# ML estimates for known or invented materials (not first-principles results)

compound  symmetry  method  remark  result
RbMoSbO₆  Imma, no. 74  ML-DD-r2SCANH with spin-orbit coupling  -  predicted Eg 4.3 eV
Ca5Al2As6  R3m  ML-r2SCANh  -  optical dielectric constant 9
face-centered cubic Al (110)/trigonal BeF₂ (10-10)  -  ML-r2SCAN+rVV10  this method failed a lab check  work of separation 0.5 J/m²
(01-14)-oriented CaMgBe₄P₄ surface  P-3m1, no. 164  ML-r2SCAN+rVV10  -  ionisation energy 4.2 eV